Machine-learning estimates, not calculations

crystal; theory; remark; result
FeGa3(101) (P4_2/mnm)/GaSb(110) (F-43m) interface; estimated r2SCAN+rVV10; -; interface separation energy 1.78 J m-2
Ir(100) (Fm-3m)/BaHBr(001) (P4/nmm) interface; estimated r2SCAN+rVV10; this method failed a lab check: work of separation; interface separation energy 0.92 J m-2
P63/mmc MoTe2(0001) on P-3m1 Ge2Sb2Te5(0001); estimated r2SCAN+rVV10; -; interface separation energy 0.26 J m-2
Sr3BiN(110) (Pm-3m)/CuCl(110) (F-43m) interface; estimated r2SCAN+rVV10; -; interface separation energy 1.11 J m-2
Ac(110) (Fm-3m)/Cr(110) (Im-3m) interface; estimated r2SCAN+rVV10; -; interface separation energy 2.23 J m-2
Na2S(110) (Fm-3m)/RuSi(110) (P2_13) interface; estimated r2SCAN+rVV10; -; interface separation energy 1.21 J m-2
P212121 GeF2(100) on R-3m RbTmO2(10-14); estimated r2SCAN+rVV10; -; interface separation energy 0.95 J m-2
P42/mnm TaO2(100) on Fd-3m MgAl2O4(111); estimated r2SCAN+rVV10; this method failed a lab check: work of separation; interface separation energy 1.33 J m-2
Pt(001) on Sr-ended SrZrO3(010) (orthorhombic perovskite structure); estimated r2SCAN+rVV10; this method failed a lab check: a work of adhesion's change between two substrates; work of interfacial separation per unit area 1.52 J m-2
Pt(001) on Ta-ended Ta2AlC(0001) (211 MAX structure); estimated r2SCAN+rVV10; this method has passed no lab check, and failed one on pairs that react; work of interfacial separation per unit area 6.72 J m-2
Pm-3n Mo3Ge(110) on P4/mcc NbTe4(100); estimated r2SCAN+rVV10; -; interface separation energy 2.7 J m-2
Pnnm RuAs2(010) on R-3c Ga2O3(01-12); estimated r2SCAN+rVV10; -; interface separation energy 0.95 J m-2
P63/mmc Ti(10-11) on Pnnm RuP2(010); estimated r2SCAN+rVV10; this method failed a lab check: work of separation; interface separation energy 5.09 J m-2
AlInAs2(112) (P-4m2) [zincblende (110)]/NaBr(110) (Fm-3m) interface; estimated r2SCAN+rVV10; -; interface separation energy 0.66 J m-2
TaC(100) (Fm-3m)/SiB3(100) (Imma) interface; estimated r2SCAN+rVV10; this method failed a lab check: work of separation; interface separation energy 2.97 J m-2
CoAl(100) (Pm-3m)/KHoS2(0001) (R-3m) interface; estimated r2SCAN+rVV10; this method failed a lab check: work of separation; interface separation energy 0.5 J m-2
Zn(0001)/CoSi2(111) (fluorite type) interface; estimated r2SCAN+rVV10; this method has passed no lab check, and failed one on pairs that react; work of interfacial separation per unit area 1.97 J m-2
Be(0001) (P6_3/mmc)/SrMoO4(001) (I4_1/a) interface; estimated r2SCAN+rVV10; this method failed a lab check: work of separation; interface separation energy 0.5 J m-2
Ir(111)/B-terminated W2B(001) (CuAl2 type) interface; estimated r2SCAN+rVV10; this method has passed no lab check, and failed one on pairs that react; work of interfacial separation per unit area 4.67 J m-2
Ga(100) (Cmce)/CuMnAs(001) (P4/nmm) interface; estimated r2SCAN+rVV10; -; interface separation energy 2.41 J m-2
P63/mmc SrCuAs(10-10) on Pm-3m SrZrO3(100); estimated r2SCAN+rVV10; -; interface separation energy 1.05 J m-2
Cu(100) (Fm-3m)/HfO2(110) (Fm-3m) interface; estimated r2SCAN+rVV10; this method failed a lab check: work of separation; interface separation energy 1.28 J m-2
BaTiO3(110) (P4mm)/PrOBr(001) (P4/nmm) interface; estimated r2SCAN+rVV10; -; interface separation energy 0.52 J m-2
LaCuO3(01-12) (R-3c)/TmMg(100) (Pm-3m) interface; estimated r2SCAN+rVV10; -; interface separation energy 7.89 J m-2
Ca3SnO(110) (Pm-3m)/CsICl2(01-12) (R-3m) interface; estimated r2SCAN+rVV10; -; interface separation energy 1.92 J m-2
Nb2C(100) (Pnma)/TmN(100) (Fm-3m) interface; estimated r2SCAN+rVV10; this method failed a lab check: work of separation; interface separation energy 2.69 J m-2
TaRuSb(110) (F-43m)/SnS(100) (Pnma) interface; estimated r2SCAN+rVV10; -; interface separation energy 1.26 J m-2
B13C2(0001) (R-3m)/B6O(01-12) (R-3m) interface; estimated r2SCAN+rVV10; this method failed a lab check: work of separation; interface separation energy 5.13 J m-2
P63/mmc Os(0001) on C2/m Nb2Se(100); estimated r2SCAN+rVV10; -; interface separation energy 3.27 J m-2
WC(11-20) (P-6m2)/BaPd(111) (Cmcm) interface; estimated r2SCAN+rVV10; -; interface separation energy 2.63 J m-2
Fe(111) (Im-3m)/NbSi2(0001) (P6_222) interface; estimated r2SCAN+rVV10; -; interface separation energy 4.13 J m-2
Cd(0001) (P6_3/mmc)/Pt3Te4(0001) (R-3m) interface; estimated r2SCAN+rVV10; -; interface separation energy 0.65 J m-2